crystal & symmetry & case & theory & remark & result \\
\hline
amorphous Ge62Te33As5 & - & - & ML-r2SCAN meta-GGA & a learned potential made the glass & total dielectric constant (electronic + ionic) 28 \\
La$_2$RuAlGe$_4$ & Amm2, No. 38 & - & ML-r2SCAN meta-GGA & - & estimated band gap 0.0 eV \\
Li$_4$Mn$_6$Ag$_2$Rh$_9$ & R$\bar{3}$m, No. 166 & (11$\bar{2}$0)-oriented surface & ML-RPBE & - & hydrogen adsorption energy calculated with the RPBE functional -0.6 eV \\
AgGaCr4Te8 & F-43m & - & ML-DFT (PBEsol) & - & formation energy from the elements -0.1 eV/atom \\
Na$_3$Ag$_3$Fe$_3$(PSe$_4$)$_4$ & I2$_1$3, No. 199 & - & ML-r2SCAN+U & without LO-TO splitting & ω$_{max}$(Γ) 433 1/cm \\
Sr$_4$Sb$_6$O$_{19}$ & I23, No. 197 & chromium incorporated on the antimony sublattice & ML-HSE06 hybrid DFT & further charges may be stable & E(0/-) - E$_{VBM}$ 1.7 eV \\
CsErSb$_3$ & Fmmm, No. 69 & - & ML-r2SCAN+rVV10 & - & intraband plasma frequency 3.0 eV \\
Li7BeGa2As5 & P-1 & - & ML-r2SCAN meta-GGA & - & hole mass 0.5 m_e \\
Y$_2$Mn$_2$O$_5$ & C2/m, No. 12 & - & ML-r2SCAN+U & - & incompressibility 139 GPa \\
V(110) on Si2N2O(010) (sinoite structure) & - & - & ML-r2SCAN+rVV10 with HSE06 band edges & - & electron barrier height 3.6 eV \\
Mg$_2$MnVO$_6$ & P1, No. 1 & - & ML-r2SCAN+U & without LO-TO splitting & ω$_{max}$(Γ) 750 1/cm \\
W$_{0.78}$Ti$_{0.17}$Co$_{0.05}$ amorphous alloy & - & - & ML-r2SCAN meta-GGA & a learned potential made the glass & density 15.9 g/cc \\
LiCd2InSe4 & Pmn21 & (010) surface & ML-r2SCAN+rVV10 & - & E$_{vac}$ − E$_{VBM}$ 6.1 eV \\
Lu$_3$Sc$_2$Dy$_3$O$_{12}$ & Ia$\bar{3}$d, No. 230 & - & ML-r2SCAN meta-GGA & without LO-TO splitting & ω$_{max}$(Γ) 703 1/cm \\
interface between V$_{0.6}$Ta$_{0.4}$O$_{2.5}$ and GaN & - & - & ML-r2SCAN with hybrid band edges & a learned potential made the glass; this method failed a lab check & ΔE$_c$ (V$_{0.6}$Ta$_{0.4}$O$_{2.5}$ relative to GaN) 0.7 eV \\
Cs2RbMn2Br7 & I4/mmm & - & ML-r2SCAN+U+rVV10 & - & estimated band gap 4.0 eV \\
BaCuTeO$_4$F$_5$ & P1, No. 1 & - & ML-r2SCAN meta-GGA & - & effective mass of electrons 18 m_e \\
K$_2$HfTe$_2$Cl & P$\bar{3}$m1, No. 164 & - & ML-r2SCAN+rVV10 & - & estimated band gap 0.0 eV \\
film of high-temperature BaGeO$_3$ (001) on triclinic Mg$_2$V$_2$O$_7$ (001) & - & - & ML-r2SCAN+rVV10 with HSE06 band edges & - & band offset VBM(BaGeO$_3$) − VBM(Mg$_2$V$_2$O$_7$) 0.0 eV \\
Ir & Fm$\bar{3}$m, No. 225 & dilute Ru impurity & ML-r2SCAN meta-GGA & - & solution energy referenced to the solute's elemental chemical potential -0.2 eV \\
GaTe monolayer on a RhTe$_2$ electrode & - & - & ML-r2SCAN+rVV10 & - & energy per unit area to separate the interface into unrelaxed slabs 0.3 J m⁻² \\
Rb$_2$VF$_5$ & P4/mmm, No. 123 & - & ML-HSE06 hybrid DFT & - & estimated band gap 3.8 eV \\
interface of In$_{0.8125}$Ga$_{0.1875}$As$_{0.75}$Sb$_{0.25}$ with In$_{0.6875}$Al$_{0.3125}$As$_{0.5625}$Sb$_{0.4375}$, coherently strained to (001)-oriented InP & - & - & ML-HSE06+SOC & this method failed a lab check & band offset CBM(In$_{0.6875}$Al$_{0.3125}$As$_{0.5625}$Sb$_{0.4375}$) − CBM(In$_{0.8125}$Ga$_{0.1875}$As$_{0.75}$Sb$_{0.25}$) 0.5 eV \\
Cu$_2$ZnGeTe$_3$S & Cm, No. 8 & fluorine incorporated on the zinc sublattice, at the allowed chemical potentials that minimize its formation energy & ML-r2SCAN+rVV10 with HSE06 band edges & further charges may be stable & defect formation energy at mid-gap 1.2 eV \\
YIn$_3$O$_6$ & R$\bar{3}$, No. 148 & - & ML-r2SCAN, quasi-harmonic to first order & - & α$_V$/3 at 300 K (r2SCAN) 6 ppm/K \\
K$_2$TiF$_5$ & Pnma, No. 62 & - & ML-r2SCAN+U & without LO-TO splitting & ω$_{max}$(Γ) 578 1/cm \\
amorphous Ni74Al15Nb9W2 & - & - & ML-r2SCAN meta-GGA & a learned potential made the glass & density 8.4 g/cc \\
Cs$_3$SrTl$_6$Sn$_3$Br$_{17}$ & R$\bar{3}$m, No. 166 & (01$\bar{1}$2)-oriented surface, from the bulk band edges & ML-r2SCAN+rVV10 & - & E$_{vac}$ − E$_{VBM}$ 5.4 eV \\
Ca$_3$Ni$_3$RuO$_8$ & R$\bar{3}$m, No. 166 & - & ML-r2SCAN+U & without LO-TO splitting & ω$_{max}$(Γ) 583 1/cm \\
Gd$_5$Si$_3$ deposited on SiGe (001) & - & - & ML-r2SCAN meta-GGA & - & interface energy per unit area 0.1 J m⁻² \\
ordered In$_{0.875}$Al$_{0.125}$As & P3m1, No. 156 & - & ML-r2SCAN and r2SCAN+rVV10 & - & ε(0) 14 \\
amorphous Mg66Al27Ti4Si3 oxide & - & - & an ML model of a learned potential & - & density 3.0 g/cc \\